ML estimates for possibly hypothetical materials.

ML-r²SCAN+rVV10 run on V(110) on TiC(001) (rock salt structure) (remark: this method failed a lab check) finished: work of separation W_sep = 4.19 J m⁻²
an ML model of the study of a defect (r²SCAN+rVV10, against HSE06's band edges) run on uzonite (tetraarsenic pentasulfide), hydrogen interstitial (H(i)) (remark: further charges may be stable) finished: formation energy of the defect with the Fermi level at mid-gap, under growth conditions that favour it = 1.36 eV
ML-r²SCAN with HSE06 band edges run on Cu2Sb on a ZnSe(001) substrate (remark: this method failed a lab check) finished: n-type SBH = 1.17 eV
ML-r²SCAN with HSE06 band edges run on LaRh2 on a 4H-SiC(000-1) substrate (remark: this method failed a lab check) finished: n-type SBH = 1.27 eV
an ML model of a dielectric-dependent hybrid + spin-orbit coupling run on AgNbO3/KTaO3, (001) orientation, at the in-plane lattice constant of GdGaO3 (remark: this method failed a lab check) finished: hole barrier from AgNbO3 into KTaO3 = 1.13 eV
ML-r²SCAN run on CdAlBiTe [Pca21] finished: optical dielectric constant calculated with r2SCAN = 11.0
ML-r²SCAN+rVV10 run on amorphous Ti55Te8S37 (remark: a learned potential made the glass) finished: formation energy = -1.08 eV per atom
ML-r²SCAN+rVV10 run on monoclinic Cr3Te4 (remark: without LO-TO splitting) finished: ω_max(Γ) = 232 cm⁻¹
ML-r²SCAN+U run on GeMnSc2O6 [#173], evaluated at temperature T = 300 K finished: κ_L (isotopically pure) = 6.3 W/(m·K)
ML-r²SCAN run on scandium niobium zinc nitride Sc5Nb6Zn6N19 [#19] finished: predicted energy gap = 1.70 eV
ML-r²SCAN+rVV10 run on amorphous In25Fe61Hf14 (remark: a learned potential made the glass) finished: formation energy = 0.12 eV per atom
ML-r²SCAN run on Rb2BaRaNb2Se8 [#11], evaluated at temperature T = 300 K finished: κ_L (isotopically pure) = 0.291 W/(m·K)